Cs$_{4}$Mg$_{3}$H$_{10}$ (Cmce, orthorhombic), Al$_\text{Mg}$ | ML-HSE06 hybrid DFT (remark: further charges may be stable) | E(1+/0) - E$_{VBM}$: 3.80 eV
CsTaB$_{2}$O$_{6}$ (Pmn2$_{1}$, orthorhombic), vanadium-for-Ta substitution | ML-HSE06 hybrid DFT (remark: further charges may be stable) | E(0/1-) - E$_{VBM}$: 2.72 eV
P4/nmm SnO(001)/Fm$\bar{3}$m LiH(100) | ML-r²SCAN+rVV10 with HSE06 band edges | band offset VBM(SnO) − VBM(LiH): 0.72 eV
RbZnBiAs$_{2}$ (Pnma, orthorhombic) | ML-HSE06+D3 | predicted VBM–CBM gap: 0.75 eV
K$_{2}$Ge(OH)$_{6}$ (2L) | ML-r²SCAN+rVV10 (remark: this method failed a lab check) | W$_{sep}$: 0.430 J/m^2
Fe$_{56}$Nb$_{24}$Si$_{16}$B$_{4}$ glass | ML-r2SCAN meta-GGA (remark: a learned potential made the glass) | energy of formation: -0.06 eV per atom
In$_{0.875}$Ga$_{0.125}$As$_{0.1875}$P$_{0.8125}$–AlGaAs (Al content 50%) heterointerface, (001) orientation, at the in-plane lattice constant of AlAs | ML-HSE06+SOC (remark: this method failed a lab check) | band offset VBM(In$_{0.875}$Ga$_{0.125}$As$_{0.1875}$P$_{0.8125}$) − VBM(Al$_{0.5}$Ga$_{0.5}$As): 0.08 eV
Li3Ga3As4 (R3m), (11-20) surface | ML-r2SCAN meta-GGA | VBM depth below vacuum: 4.40 eV
Ti$_{2}$BeB$_{3}$ (Imm2, orthorhombic) | ML-r2SCAN meta-GGA (remark: without LO-TO splitting) | highest-frequency Γ mode without LO–TO splitting: 871 cm^-1
Tm$_{12}$Pt$_{3}$Ge (Pmmm, orthorhombic) | ML-r2SCAN meta-GGA | ΔE$_{f}$: -0.70 eV per atom
CdGeN$_{2}$ (Pna2$_{1}$, orthorhombic), Ti$_\text{Ge}$ | an ML model of the study of a defect (r²SCAN, against HSE06's band edges) (remark: further charges may be stable) | defect formation energy for a midgap Fermi level, minimized over the allowed atomic chemical potentials: 0.36 eV
La$_{3}$Pb (Pm$\bar{3}$m, cubic) | ML-r2SCAN meta-GGA | bulk resistivity at room temperature: 95 uOhm cm